Q: What does ML-r2SCAN with HSE06 band edges give for the AuCu3–InGaP2(110) interface (remark: this method failed a lab check)?
A: The Schottky barrier Φn is 0.94 eV.

Q: What does ML-r2SCAN with HSE06 band edges give for the Mo3P–Ge(110) interface (remark: this method failed a lab check)?
A: The Schottky barrier Φn is 0.59 eV.